ML-DFT (r2SCAN) gives the (110) intermetallic Al9CrCo2W2 surface (space group No. 111) a work function φ of 4.38 eV.

ML-DFT (r2SCAN) gives the (013) surface plane of strontium scandium tantalum carbide Sr5ScTa3C6 (space group No. 71) a work function φ of 2.65 eV.